Estimates, from a fitted model

# ML-estimated energy gap [eV]; ML-estimated volume per atom [Å³]; ML-estimated bulk modulus [GPa]; ML-estimated thermal conductivity [W/(m K)]
Rb2TeF6 (Fm-3m): 4.84 18.40 18.5 0.77
P2SO6 (P2_12_12): 6.41 13.85 21.1 3.8
NaY0.06Sb0.94Se2: 1.34 26.7 26.5 0.73
NaO10PTa2: 4.14 14.53 84 2.0
C8F3O4: 3.27 12.66 7.9 3.0
SrMnH9 (P6_3/mmc): 2.67 9.01 32.2 2.3
CoBrCl: 3.66 23.6 18.8 2.3
Ag0.35Cu0.15HfPb1.75S4: 1.46 23.3 50 0.61
TlTb0.5Yb0.5Te2 (R-3m): 0.74 33.2 32.5 0.71
Ba0.05Sr2.95SiO: 0.84 25.8 53 0.9
ZnGa4P4S: 2.25 20.2 83 15
K1.2Na0.8Hg3Sn2Se8: 1.89 29.3 21.2 0.42
Rb0.4Cs0.6Br: 6.86 41.2 14.6 0.8
Y4AlSbSe9: 1.51 24.6 56 0.66
SrYb2SiP4: 1.25 21.8 76 2.4
LiInBr1.2Cl2.8O12: 5.71 14.98 20.2 1.2
Sr0.88Zn0.12Te (F-43m): 2.81 35.3 37.5 1.6
KAuI3.9Br0.1O12: 2.65 16.19 29.1 1.0
In2SiAg2S6: 2.41 22.4 39.9 0.72
Na0.1K0.9AsSe2: 1.89 29.5 16.2 0.8
tribarium diarsenide: 0.85 36.7 33.5 0.9
Na2CdSn2O6 (Cc): 3.27 12.79 107 2.9
LiIn4CuSe6: 1.36 25.9 41.3 1.6
EuCdGe0.95As0.05Se4: 2.19 27.1 38.1 1.0
W0.94Te0.06O3: 2.77 13.61 100 6.9
Cs3Sc3P4S16: 2.54 26.4 22.0 1.1
La4Se3S4: 1.68 25.1 69 1.4
NaCr0.01Sc0.99Se2O6: 4.92 14.35 39.6 2.1
CoAsO4: 2.15 11.75 61 7.2
Be3PN: 1.94 9.25 140 18
In3GaSe4: 1.27 26.4 30.8 2.0
Sr4InAgSe6: 2.21 27.4 46.4 0.65